Machine-learning estimates, not calculations

{"compound": "zircon-type O4SiZr", "system": "H(i)-Sr(Zr) associate", "method": "surrogate HSE", "E_b (> 0 is attractive) for (Sr(Zr)–H(i))[3-] from Sr(Zr)[2-] + H(i)[-] [eV]": -0.43}
{"compound": "monoclinic hafnium zirconium oxide (HfZrO4)", "space_group": "Pc", "system": "Mn(i)-La(Zr) associate, ordered alloy phase", "method": "surrogate HSE", "remark": "shallow levels aren't counted", "ε(2-/-) − E_v [eV]": 4.66}
{"compound": "CuAu-I ordered As2GaIn", "system": "V(In)-Lu(In) associate, ordered alloy phase", "method": "ML-estimated HSE", "E_b (> 0 is attractive) for Fermi energy at the valence band edge [eV]": 0.2}
{"compound": "monoclinic indium gallium zinc oxide (InGaZnO4)", "space_group": "P2/m", "system": "Si(In)-N(O) associate, ordered alloy phase", "method": "ML-HSE", "E_b (> 0 is attractive) for (N(O)–Si(In))[0] from N(O)[-] + Si(In)[+] [eV]": 0.61}
{"compound": "zinc oxide (ZnO)", "system": "Sb(Zn)-Cl(O) associate", "method": "ML-estimated HSE", "remark": "shallow levels aren't counted", "ε(+/2+) − E_v [eV]": 2.38}
{"compound": "alpha-Al2O3", "system": "In(Al)-As(Al) associate", "method": "ML-HSE", "remark": "shallow levels aren't counted", "ε(2-/0) − E_v [eV]": 5.95}
{"compound": "molybdenite (MoS2)", "space_group": "P63/mmc", "system": "Ta(Mo)-La(Mo) associate", "method": "ML-estimated HSE", "E_b (> 0 is attractive) for (La(Mo)–Ta(Mo))[2-] from La(Mo)[-] + Ta(Mo)[-] [eV]": -0.48}
{"compound": "tetragonal tin oxide (SnO2)", "space_group": "P42/mnm", "system": "migration of the Br interstitial, rutile, q=+1", "method": "ML-predicted r²SCAN", "migration barrier [eV]": 0.51}
{"compound": "gallium arsenide (GaAs)", "system": "Se(As)-Li(Ga) associate", "method": "ML-HSE", "E_b (> 0 is attractive) for Fermi energy at mid-gap [eV]": 1.08}
{"compound": "cadmium telluride (CdTe)", "system": "migration of the P interstitial, q=-1", "method": "ML-predicted HSE", "migration barrier [eV]": 0.77}
{"compound": "rhombohedral LaAlO3", "space_group": "R-3c", "system": "Sr on La's site next to Zn on Al's site", "method": "surrogate HSE", "remark": "shallow levels aren't counted", "ε(2-/-) − E_v [eV]": 0.84}
{"compound": "zinc-blende SiGe", "space_group": "F-43m", "system": "interstitial H next to interstitial Mn, an ordered alloy", "method": "ML-HSE", "remark": "shallow levels aren't counted", "donor ionization energy (0/+) [eV]": 0.54}
{"compound": "bixbyite In2O3", "space_group": "Ia-3", "system": "Si(O)-Mo(In) associate", "method": "ML-predicted HSE", "remark": "shallow levels aren't counted", "ε(7+/8+) − E_v [eV]": 0.55}
{"compound": "gallium antimonide (GaSb)", "system": "O(Sb)-B(Ga) associate", "method": "ML-predicted HSE", "E_b (> 0 is attractive) for (B(Ga)–O(Sb))[3-] from B(Ga)[0] + O(Sb)[-] + 2 e⁻ [eV]": 0.29}
{"compound": "wurtzite BeO", "system": "N(O)-Li(Be) associate", "method": "estimated HSE", "E_b (> 0 is attractive) for (Li(Be)–N(O))[-] from Li(Be)[-] + N(O)[0] [eV]": 0.1}
{"compound": "C", "space_group": "Fd-3m", "system": "O on C's site next to Se on C's site", "method": "ML-predicted HSE", "remark": "shallow levels aren't counted", "ε(2-/-) − E_v [eV]": 5.18}